| Crystal | Symmetry | Functional | Estimated least direct gap [eV] |
|---|---|---|---|
| triclinic LaPuN<sub>3</sub> | P-1, no. 2 | ML-hybrid DFT (HSE06) | 1.45 |
| monoclinic BaZnMoF<sub>7</sub> | P2<sub>1</sub>/c, no. 14 | ML-hybrid DFT (HSE06) | 4.37 |
| monoclinic PbSb<sub>2</sub>O<sub>4</sub> | P2<sub>1</sub>/m, no. 11 | ML-DFT (r2SCAN) | 2.52 |
| hexagonal Na<sub>3</sub>Al<sub>6</sub>Cd<sub>2</sub>Ge<sub>4</sub>As<sub>7</sub> | P6<sub>5</sub>, no. 170 | ML-hybrid DFT (HSE06) | 1.28 |
| cubic Cs<sub>2</sub>Ge<sub>2</sub>O<sub>3</sub>Cr<sub>2</sub> | P-43m, no. 215 | ML-hybrid DFT (HSE06) | 1.72 |
| monoclinic BaFeNOF<sub>6</sub> | C2/m, no. 12 | ML-DFT (r2SCAN) | 2.32 |
| orthorhombic NaLu<sub>6</sub>PuNbMoO<sub>17</sub> | Ama2, no. 40 | ML-hybrid DFT (HSE06) | 3.00 |
| MgThN2 | Cmcm | ML-DFT (r2SCAN) | 1.40 |
| orthorhombic NaBe<sub>4</sub>P<sub>3</sub> | Cmcm, no. 63 | ML-DFT (r2SCAN) | 1.44 |
| C24H28W4O4 | P-1 | ML-hybrid DFT (HSE06) | 2.88 |
| tetragonal Li<sub>4</sub>MgZn<sub>2</sub>S<sub>5</sub> | P-4m2, no. 115 | ML-DFT (r2SCAN) | 3.32 |
| Y5Bi5Te4Se5S6 | P1 | ML-hybrid DFT (HSE06) | 1.39 |